Predictions of a model fitted to DFT for real and hypothetical materials

| crystal | method | remark | ε(0) |
|---|---|---|---|
| non-crystalline Nb2O5–HfO2–SrO–Sc2O3 (54.3 mol% Nb2O5, 29.9 mol% HfO2, 12.6 mol% SrO, 3.1 mol% Sc2O3) | ML-r2SCAN meta-GGA | a learned potential made the glass | 20.7 |
| non-crystalline Ge12Sb21Se67 (at.%) | ML-r2SCAN meta-GGA | a learned potential made the glass | 15.6 |
| non-crystalline Si36Te35S29 (at.%) | ML-r2SCAN meta-GGA | a learned potential made the glass | 7.49 |
| non-crystalline Ge35Si39Te26 (at.%) | ML-r2SCAN meta-GGA | a learned potential made the glass | 18.5 |
| non-crystalline Sn0.93Bi0.07O0.88N0.72 | ML-r2SCAN meta-GGA | a learned potential made the glass | 22.1 |
| amorphous As29Sb18Te25O28 | ML-r2SCAN meta-GGA | a learned potential made the glass | 25.8 |
| amorphous Si81Zr15Mg4 oxide | ML-r2SCAN meta-GGA | a learned potential made the glass | 5.23 |
| amorphous Ta94Nb6 oxynitride with 23% N | ML-r2SCAN meta-GGA | a learned potential made the glass | 23.0 |
| amorphous Si68Ti32 oxide | ML-r2SCAN meta-GGA | a learned potential made the glass | 6.37 |
| non-crystalline Si0.71Mg0.29O0.95N0.51 | ML-r2SCAN meta-GGA | a learned potential made the glass | 7.47 |
| non-crystalline Al0.93Si0.07O0.61N0.61 | ML-r2SCAN meta-GGA | a learned potential made the glass | 9.4 |
| non-crystalline Si0.5B0.23Y0.19Al0.08O1.05N0.47 | ML-r2SCAN meta-GGA | a learned potential made the glass | 8.1 |
| non-crystalline Ge59Te41 (at.%) | ML-r2SCAN meta-GGA | a learned potential made the glass | 30.8 |
| non-crystalline Pb13Ge7Te80 (at.%) | ML-r2SCAN meta-GGA | a learned potential made the glass | 39.0 |
| non-crystalline Si26Sb10Te20S44 (at.%) | ML-r2SCAN meta-GGA | a learned potential made the glass | 8.7 |
| amorphous In61Mo22Ga17 oxide | ML-r2SCAN meta-GGA | a learned potential made the glass | 15.8 |